Learned estimates of DFT results (not simulated directly):

When the strontium iridium oxide Sr5Ir2O9 in P321, no. 150 (temperature: 300 K) is calculated with ML-r2SCAN meta-GGA, the frequency at 50% cumulative lattice thermal conductivity is 45.6 1/cm.

When the radium nickel platinum oxide Ra3Ni2PtO9 in P-1, no. 2 (temperature: 300 K) is calculated with ML-r2SCAN+U, the frequency at 50% cumulative lattice thermal conductivity is 47.2 1/cm.

We ran ML-r2SCAN+rVV10 on Ba6N2Se3 in R-3c, no. 167 (temperature: 300 K) and found that its frequency at 50% cumulative lattice thermal conductivity is 34.2 1/cm.

We ran ML-r2SCAN meta-GGA on TlZnB3O6 in P42/mnm, no. 136 (temperature: 300 K) and found that its frequency at 50% cumulative lattice thermal conductivity is 72.7 1/cm.